crystal & symmetry & method & remark & predicted energy band gap [eV] \\
\hline
triclinic C1 O7 Si1 Y2 & P1̄ & an ML model of an optimally tuned hybrid with spin-orbit coupling & - & 8.38 \\
BaMnF6 & R-3m & ML-GW (G₀W₀@r2SCAN) & - & 6.95 \\
monoclinic Cl1 H3 O3 V2 & C2/m & ML-HSE & - & 2.92 \\
trigonal Ag3 Hf1 In1 O5 & P31m & ML-HSE & - & 1.91 \\
Cs2AgVS4 & Fddd & ML-HSE & - & 2.43 \\
trigonal C2 F2 Mg1 S2 Tm4 & P3̄m1 & ML-HSE & 4f levels left out & 1.33 \\
triclinic As2 In4 Se6 Sr4 Te1 & P1̄ & ML-HSE & - & 1.76 \\
CsAcTa2O7 & P4/mmm & ML-DD-r2SCANH with spin-orbit coupling & - & 4.81 \\
Nb3W(AsO4)6 & R3 & ML-HSE & - & 0.99 \\
rhombohedral Ba3 Cd4 Cs3 K1 Se17 Sn4 & R3m & ML-HSE & - & 2.19 \\
rhombohedral B2 Be3 N2 O3 & R3m & ML-HSE & - & 7.05 \\
triclinic B11 Br2 H13 N3 Ni1 & P1̄ & ML-HSE & - & 3.29 \\